Surrogate-model predictions

ML-predicted r²SCAN+rVV10 run on P4/nmm CuMnAs (100)/P4/nmm SnO (001) interface (remark: this method failed a lab check: work of separation) finished: work of separation = 0.76 J/m²
ML-predicted r²SCAN+rVV10 run on Im-3m Ta(100) on I4/mmm VNi3(112) finished: work of separation = 4.64 J/m²
ML-predicted r²SCAN+rVV10 run on P63/mmc Ti (10-11)/Pm-3m FeRh (110) interface finished: work of separation = 4.39 J/m²
ML-predicted r²SCAN+rVV10 run on R-3m KSmS2 (10-14)/I4/mmm Ba2ZnN2 (001) interface finished: work of separation = 0.97 J/m²
ML-predicted r²SCAN+rVV10 run on Fm-3m YB12 (100)/P42/mnm RuO2 (100) interface finished: work of separation = 3.66 J/m²
ML-predicted r²SCAN+rVV10 run on Pm-3m ScF3 (110)/Pm-3m PbTiO3 (110) interface finished: work of separation = 2.04 J/m²
ML-predicted r²SCAN+rVV10 run on I4/mmm MoSi2(101) on C2/m CuAl(10-1) finished: work of separation = 3 J/m²
ML-predicted r²SCAN+rVV10 run on Cmcm ZrGe2 (010)/Pa-3 CuS2 (100) interface finished: work of separation = 2.55 J/m²